A fitted model's guesses for real and hypothetical materials (not calculations):

ML-r2SCAN+rVV10 run on cubic Rb6SbO5Cl (space group #216) finished: hole eff. mass = 16.2 mₑ
ML-r²SCAN run on tetragonal ScTaIr2(101) (space group #123) finished: specific surface energy = 2.03 J/m^2
ML-r²SCAN run on triclinic Se10SnO21 (space group #2) finished: heat of formation = -0.80 eV per atom
ML-r²SCAN run on monoclinic Rh3Pd2B2 (space group #12) finished: Drude plasma frequency = 4.21 eV
ML-r2SCAN+rVV10 run on amorphous Zr66Ba18Fe16 oxide (remark: a learned potential made the glass) finished: Young's modulus E = 100 GPa
ML-r²SCAN run on RbTcO4 (space group P61) finished: hole eff. mass = 15.2 mₑ
ML-r2SCAN+rVV10 with HSE06 band edges run on orthorhombic Al4Se9 (space group #29), N on the Se site (remark: further charges may be stable) finished: charge-state transition level (0/1−) referenced to the VBM = 0.71 eV
ML-r2SCAN+U run on tetragonal BaSrCu2O4 (space group #134) finished: bulk elastic modulus = 111 GPa
ML-r2SCAN+rVV10 run on melt-quenched amorphous Hf28.8Ga10.7O34.5N26 (remark: a learned potential made the glass) finished: dens. = 8.95 g cm⁻³
ML-r²SCAN run on rhombohedral NaZr2Ti10Al3Rh12 (space group #160) finished: estimated bandgap = 0.00 eV
ML-r²SCAN run on tetragonal LiBe4 (space group #87) finished: Drude plasma frequency = 6.39 eV
an ML model of the study of a defect (r2SCAN, against HSE06's band edges) run on Li11CuZr4Nb4Te8O48 (space group P1), interstitial He (remark: further charges may be stable) finished: E_form (mid-gap Fermi level, growth conditions favoring the defect) = 0.64 eV
ML-r²SCAN run on melt-quenched amorphous Al21.8Si11.7Sc6.9O45.9N13.7 (remark: a learned potential made the glass) finished: estimated electronic gap counting tail states = 3.30 eV
ML-r²SCAN run on tetragonal gadolinium orthovanadate (space group #141) finished: κ_L (avg., isotopically pure, 300 K, r2SCAN-BTE) = 8.2 W m⁻¹ K⁻¹
ML-r²SCAN run on a-ZrO2 covered by largely disordered LaY, with 2 O/nm² at the interface (remark: a learned potential made the glass) finished: unrelaxed work of adhesion = 4.84 J/m^2
ML-r2SCAN with HSE06 band edges run on BaZrO3 (space group R-3c), Br on O's site, in the growth that favours it most (remark: further charges may be stable) finished: formation energy ΔE_f with the Fermi level at the center of the bandgap = 1.53 eV
ML-r2SCAN+rVV10 with HSE06 band edges run on Pnma YScO3(110) on P3121 Te(10-10) finished: VBO (film − the substrate) = -2.32 eV
ML-r2SCAN+rVV10 run on monoclinic K4PuZnFe3Te9 (space group #15) finished: hole eff. mass = 2.11 mₑ
ML-HSE06+SOC run on In0.125Ga0.875As0.3125P0.6875/In0.5625Ga0.4375P interface grown on GaAs(001) (remark: this method failed a lab check) finished: CBO (second layer − the first layer) = -0.11 eV
ML-r2SCAN+rVV10 with HSE06 band edges run on Fm-3m SrTe(100) on P42/mnm CoH2(001) finished: VBO (film − the substrate) = 0.23 eV
an ML model of a dielectric-dependent hybrid+SOC run on NaSbO3/YSc0.25In0.75O3 interface grown on LSAT(001) (remark: this method failed a lab check) finished: CBO (second layer − the first layer) = 2.93 eV
ML-r2SCAN with HSE06's shift run on melt-quenched amorphous Al33.1Nb4.9O62 (remark: a learned potential made the glass; this method failed a lab check) finished: estimated band gap energy by the Tauc method = 4.48 eV
ML-r2SCAN+rVV10 run on hexagonal LaSc4TlS4 (space group #194) finished: heat of formation = -1.85 eV per atom
ML-r²SCAN run on tetragonal MgCo6Ag (space group #123) finished: modulus of elasticity in shear = 59 GPa